{"compound": "amorphous 49.5ZnO-45.3SnO2-2.6Ga2O3-2.6In2O3 (mol%)", "method": "ML-r2SCAN+rVV10", "remark": "a learned potential made the glass", "E-modulus [GPa]": 115}